Machine-learning estimates, not calculations

Within ML-predicted r2SCAN+rVV10, HfSi₂(001) (Cmcm)/PbS(100) (Fm3̄m) (remark: this method failed a lab check: work of separation) is found to have a work of separation of 1.1 J/m².